# A fitted model's guesses for materials that may not exist (not calculations)

When O-site As (AsO) in Ba4Nb2WO12 (R3m, no. 160) is calculated with ML-DD-RSH-CAM (remark: further charges may be stable), the transition level above valence band (0/-1) is 3.5 eV.
When W-site Nb (NbW) in WO3 (tungsten trioxide) (P2_1/c, no. 14) is calculated with ML-r2SCAN with HSE06 band edges (remark: further charges may be stable), the transition level above valence band (0/-1) is 0.8 eV.
When a N vacancy (VN) in ZnAl2TiN4 (I-42m, no. 121) is calculated with ML-r2SCAN with HSE06 band edges (remark: further charges may be stable), the transition level above valence band (0/-1) is 3.7 eV.
When Cd-site Li (LiCd) in Mg2Cd3TeS4 (I-4m2, no. 119) is calculated with ML-r2SCAN+rVV10 with HSE06 band edges (remark: further charges may be stable), the transition level above valence band (0/-1) is 0.3 eV.
We ran ML-HSE on a B antisite on the Ca site (BCa) in CaB2S4 (Fddd, no. 70) (remark: further charges may be stable) and found that its transition level above valence band (0/-1) is 1.9 eV.
We ran ML-r2SCAN with HSE06 band edges on a Co-on-Na antisite in NaCoF3 (C2/m, #12) (remark: further charges may be stable) and found that its transition level above valence band (0/-1) is 4.7 eV.
We ran ML-DD-RSH-CAM on Ga-site Mg (MgGa) in GaBiO3 (C2/m, no. 12) (remark: further charges may be stable) and found that its transition level above valence band (0/-1) is 0.9 eV.
We ran ML-HSE on an As vacancy (VAs) in Sr2As2O7 (strontium pyroarsenate) (C2/m, no. 12) (remark: further charges may be stable) and found that its transition level above valence band (0/-1) is 3.1 eV.